Approximate values from a learned model for materials that may not exist (not calculations)

Q: What does ML-r²SCAN give for Fr₂FeSe₂ (No. 72)?
A: The electronic permittivity by r2SCAN is 4.85.

Task: estimate the ML-r2SCAN with hybrid band edges result for amorphous Zr0.9Sr0.1O1.9 on Si (remark: a learned potential made the glass; this method failed a lab check).
Answer: electron barrier 1.25 eV

Q: What does ML-G0W0 with spin-orbit coupling give for Mg₃VSe₄ (No. 221)?
A: The predicted band gap is 2.32 eV.

Task: estimate the ML-r²SCAN result for amorphous Ge₆Se₆₃S₃₁ (remark: a learned potential made the glass).
Answer: static dielectric constant 6.63